Machine-learning estimates, not calculations

With ML-estimated r²SCAN+rVV10, we obtain for R-3m Pt3Te4(0001) on P6/mmm ThIr5(0001) a work of separation of 2.3 J/m².